These calculated values have been blurred a little, so none is exact

Crystal	System	Functional	Remark	Ε(+1/0) referenced to the valence band edge [eV]
polar orthorhombic HfO2	La on Hf's site next to La on Hf's site	approximate HSE06	the host may rearrange around La_Hf–La_Hf(+1)	0.62